# A fitted model's guesses for known or invented materials

Task: estimate the ML-r2SCAN+rVV10 result for cubic C(111) with a Ba<sub>2</sub>Bi<sub>2</sub>O<sub>5</sub>(011) overlayer (remark: this method failed a lab check).
Answer: interfacial work of separation 1.5 J/m²

Q: What does ML-r2SCAN+rVV10 give for ZnSe(110) with a RuAl(110) overlayer (remark: this method failed a lab check)?
A: The interfacial work of separation is 1.8 J/m².

Task: estimate the ML-r2SCAN+rVV10 result for TiPtSn(110) with a SiO<sub>2</sub>(101) [I-42d] overlayer (remark: this method failed a lab check).
Answer: interfacial work of separation 2.3 J/m²

Q: What does ML-r2SCAN+rVV10 give for B<sub>6</sub>As(0001) with a Bi<sub>2</sub>S<sub>3</sub>(100) overlayer (remark: this method failed a lab check)?
A: The interfacial work of separation is 2.1 J/m².

Task: estimate the ML-r2SCAN+rVV10 result for P4/mmm CuAu(110) on P63/mmc Ru(10-11), fit 4 (remark: this method failed a lab check).
Answer: interfacial work of separation 3.8 J/m²

Q: What does ML-r2SCAN+rVV10 give for AlInP<sub>2</sub>(100) [zincblende (110)] with a cubic C(110) overlayer (remark: this method failed a lab check)?
A: The interfacial work of separation is 3.1 J/m².

Q: What does ML-r2SCAN+rVV10 give for I4/mmm NbGa3(112) on Pnma CaZrO3(010), fit 2 (remark: this method failed a lab check)?
A: The interfacial work of separation is 1.4 J/m².

Task: estimate the ML-r2SCAN+rVV10 result for Pm-3m BaNbO3(100) on Cmce Ta3I7(001) (remark: this method failed a lab check).
Answer: interfacial work of separation 0.8 J/m²

Q: What does ML-r2SCAN+rVV10 give for Fd-3m CoAl2O4(111) on Fd-3m Si(110) (remark: this method failed a lab check)?
A: The interfacial work of separation is 1.9 J/m².

Task: estimate the ML-r2SCAN+rVV10 result for P21/m Ta2Se3(10-1) on C2/m HgBaO2(11-1) (remark: this method failed a lab check).
Answer: interfacial work of separation 0.5 J/m²

Task: estimate the ML-r2SCAN+rVV10 result for K<sub>2</sub>MgH<sub>4</sub>(001) with a BaS(100) overlayer (remark: this method failed a lab check).
Answer: interfacial work of separation 0.3 J/m²

Q: What does ML-r2SCAN+rVV10 give for Si<sub>3</sub>Ge(112) [diamond structure (110)] with a Sr<sub>2</sub>Nb<sub>5</sub>O<sub>9</sub>(001) overlayer (remark: this method failed a lab check)?
A: The interfacial work of separation is 1.4 J/m².

Task: estimate the ML-r2SCAN+rVV10 result for cubic C(111) with a HoAs(100) overlayer (remark: this method failed a lab check).
Answer: interfacial work of separation 3.0 J/m²

Q: What does ML-r2SCAN+rVV10 give for GdNbO<sub>4</sub>(010) with a cubic LaAlO<sub>3</sub>(110) overlayer (remark: this method failed a lab check)?
A: The interfacial work of separation is 1.5 J/m².

Task: estimate the ML-r2SCAN+rVV10 result for tetragonal GeO<sub>2</sub>(100) with a TiB<sub>2</sub>(10-12) overlayer (remark: this method failed a lab check).
Answer: interfacial work of separation 3.3 J/m²

Q: What does ML-r2SCAN+rVV10 give for P63/mmc K3As(10-10) on Pm-3m RbHgF3(110) (remark: this method failed a lab check)?
A: The interfacial work of separation is 1.3 J/m².